According to ML-r2SCAN+U, Nd2MnFe3Sb6O18 [P-1] has an energy of the next same-spin conduction band above the lowest conduction band of 0.08 eV. According to ML-r2SCAN+rVV10, RbLiTiSe₃ [C2/c] has an estimated Eg^SOC of 0.92 eV.